Output of a DFT surrogate for materials that may not exist (not first-principles results):

Task: estimate the ML-r2SCAN+rVV10 result for a neutral S vacancy in AuPd2S4 in P2/m (S-rich).
Answer: formation enthalpy 1.5 eV

Task: estimate the ML-r²SCAN result for the neutral Fe vacancy in Hf6FeSb2 in P-62m, #189 (Fe-rich).
Answer: formation enthalpy 1.3 eV